Estimated by a model fitted to DFT

Q: What does ML-estimated r²SCAN+rVV10 give for R-3m MoB2(10-14) covered by P42/mnm MoO2(100)?
A: The work of separation is 2.09 J/m².

Task: estimate the ML-estimated r²SCAN+rVV10 result for P4/nmm WO3(001) on I41/a CaMoO4(001).
Answer: work of separation 0.52 J/m²